Surrogate-model predictions

Task: estimate the estimated HSE06 result for the complex formed by the Cl interstitial and a Sc atom occupying an Al lattice site (Clᵢ–Sc_Al) in α-Al₂O₃ (space group No. 167).
Answer: binding energy (positive if they attract) (Sc_Al(0) + Cl_i(-1) → Sc_Al–Cl_i(-1)) 0.8 eV

Task: estimate the ML-HSE06 result for the complex formed by the H interstitial and a Na atom occupying a Si lattice site (Hᵢ–Na_Si) in hafnon (HfSiO₄).
Answer: binding energy (positive if they attract) (Na_Si(-2) + H_i(+1) → Na_Si–H_i(-1)) 2.01 eV

Task: estimate the surrogate HSE06 result for the complex formed by a Sn atom occupying an Al lattice site and a Cl atom occupying a N lattice site (SnAl–ClN) in wurtzite AlN.
Answer: binding energy (positive if they attract) (Cl_N(+2) + Sn_Al(-1) → Cl_N–Sn_Al(+1)) 2.06 eV

Task: estimate the estimated HSE06 result for the complex formed by a Na atom occupying a Hf lattice site and a Ca atom occupying a Zr lattice site (NaHf–CaZr) in ordered Hf₀.₅Zr₀.₅O₂ (space group No. 7) (compositionally ordered alloy).
Answer: binding energy (positive if they attract) (Ca_Zr(0) + Na_Hf(-1) → Ca_Zr–Na_Hf(-1)) 1.07 eV

Q: What does surrogate HSE06 give for the complex formed by a F atom occupying a S lattice site and an Ag atom occupying a W lattice site (FS–AgW) in 2H-WS₂?
A: The binding energy (positive if they attract) (Ag_W(-1) + F_S(+1) → Ag_W–F_S(0)) is 1.72 eV.

Task: estimate the ML-HSE06 result for the complex formed by the N interstitial and an Al atom occupying an In lattice site (Nᵢ–Al_In) in cubic In₂O₃.
Answer: binding energy (positive if they attract) (Al_In(+1) + N_i(+2) → Al_In–N_i(+3)) 0.86 eV

Q: What does ML-estimated HSE06 give for the complex formed by the F interstitial and a substitutional Be dopant (Fᵢ–Be_C) in diamond (C)?
A: The binding energy (positive if they attract) (Be_C(+1) + F_i(-1) → Be_C–F_i(0)) is 3.48 eV.

Task: estimate the surrogate HSE06 result for the complex formed by the N interstitial and an As atom occupying a Ce lattice site (Nᵢ–As_Ce) in cubic CeO₂.
Answer: binding energy (positive if they attract) (Fermi level at mid-gap) 1.04 eV

Q: What does ML-estimated HSE06 give for the complex formed by a Se atom occupying a C lattice site and a Ge atom occupying a Si lattice site (SeC–GeSi) in 4H-SiC (space group No. 186)?
A: The binding energy (positive if they attract) (Ge_Si(0) + Se_C(0) → Ge_Si–Se_C(0)) is -0.03 eV.

Task: estimate the surrogate HSE06 result for Y on Hf's site next to interstitial Co in monoclinic HfO2 (space group P21/c).
Answer: binding energy (positive if they attract) (Y_Hf(-1) + Co_i(+1) → Y_Hf–Co_i(0)) 0.42 eV

Task: estimate the ML-HSE06 result for Ca on Si's site next to In on Si's site in beta-Si3N4 (space group P63/m).
Answer: binding energy (positive if they attract) (Ca_Si(-1) + In_Si(-1) → Ca_Si–In_Si(-2)) -0.35 eV

Q: What does ML-predicted HSE06 give for I on O's site next to Mg on Cu's site in Cu2O (space group Pn-3m)?
A: The binding energy (positive if they attract) (Fermi level at the valence band's top) is -0.22 eV.

Task: estimate the surrogate HSE06 result for the complex formed by an Y atom occupying a Sn lattice site and a Ge atom occupying a Sn lattice site (YSn–GeSn) in alpha-SnO.
Answer: binding energy (positive if they attract) (Fermi level at the valence band's top) 0.09 eV

Q: What does estimated HSE06 give for the complex formed by a Si atom occupying an In lattice site and an Al atom occupying an In lattice site (SiIn–AlIn) in zincblende InP (space group No. 216)?
A: The binding energy (positive if they attract) (Fermi level at mid-gap) is -0.06 eV.

Task: estimate the ML-predicted HSE06 result for the complex formed by a Se interstitial and a Ca atom occupying a Zn lattice site (Seᵢ–Ca_Zn) in cubic ZnSe.
Answer: binding energy (positive if they attract) (between neutral defects) 0.24 eV

Task: estimate the estimated HSE06 result for the complex formed by the Li interstitial and the Fe interstitial (Liᵢ–Feᵢ) in wurtzite GaN (space group No. 186).
Answer: binding energy (positive if they attract) (Fe_i(0) + Li_i(+1) → Fe_i–Li_i(+1)) 0.25 eV

Task: estimate the ML-predicted HSE06 result for the complex formed by the C interstitial and a Be atom occupying a Zn lattice site (Cᵢ–Be_Zn) in zincblende ZnS (space group No. 216).
Answer: binding energy (positive if they attract) (Be_Zn(0) + C_i(-2) → Be_Zn–C_i(-2)) 0.7 eV

Task: estimate the estimated HSE06 result for the complex formed by the O interstitial and a S atom occupying a F lattice site (Oᵢ–S_F) in fluorite CaF₂.
Answer: binding energy (positive if they attract) (S_F(+2) + O_i(0) → S_F–O_i(+2)) 2.93 eV

Task: estimate the ML-estimated HSE06 result for Fe on Si's site next to interstitial Na in diamond cubic Si (space group Fd-3m).
Answer: binding energy (positive if they attract) (Fe_Si(0) + Na_i(+1) → Fe_Si–Na_i(+1)) 0.28 eV

Q: What does surrogate HSE06 give for Ni on Ga's site next to Si on As's site in zinc-blende GaAs (space group F-43m)?
A: The binding energy (positive if they attract) (Ni_Ga(0) + Si_As(-1) + h⁺ → Ni_Ga–Si_As(0)) is 0.28 eV.

Task: estimate the surrogate HSE06 result for the complex formed by a missing N atom and a Cl atom occupying a N lattice site (VN–ClN) in sinoite (Si₂N₂O).
Answer: binding energy (positive if they attract) (Cl_N(-2) + v_N(-1) → Cl_N–v_N(-3)) 0.29 eV

Task: estimate the surrogate HSE06 result for the complex formed by the Fe interstitial and a Mn atom occupying a Mg lattice site (Feᵢ–Mn_Mg) in periclase (MgO).
Answer: binding energy (positive if they attract) (Mn_Mg(0) + Fe_i(+1) → Mn_Mg–Fe_i(+1)) 0.54 eV

Q: What does estimated HSE06 give for the complex formed by a Ca atom occupying a Si lattice site and an Al atom occupying a Si lattice site (CaSi–AlSi) in α-quartz SiO₂?
A: The binding energy (positive if they attract) (between neutral defects) is 1.92 eV.

Q: What does ML-predicted HSE06 give for Al on Ge's site next to Te on Ge's site in diamond-cubic Ge (space group Fd-3m)?
A: The binding energy (positive if they attract) (Fermi level at mid-gap) is 0.84 eV.